CoNb2O3 [P4/mmm] was studied in ML-DFT (r2SCAN), where its predicted E_g equals 0.00 eV.